Learned estimates of DFT results for known or invented materials:

Task: estimate the ML-r2SCAN+rVV10 result for Fm-3m LuS(100) on R-3m KPrO2(0001) (remark: this method failed a lab check).
Answer: ideal work of separation (W_sep) 0.2 J/m2

Task: estimate the ML-r2SCAN+rVV10 result for LaPd3(110) deposited on Au(111) (remark: this method failed a lab check).
Answer: ideal work of separation (W_sep) 2.7 J/m2

Task: estimate the ML-r2SCAN+rVV10 result for LiBr(100) deposited on tetragonal PbTiO3(100) (remark: this method failed a lab check).
Answer: ideal work of separation (W_sep) 0.8 J/m2

Q: What does ML-r2SCAN+rVV10 give for Ti3Se4(11-20) deposited on GaSe(0001) [P6_3/mmc] (remark: this method failed a lab check)?
A: The ideal work of separation (W_sep) is 0.2 J/m2.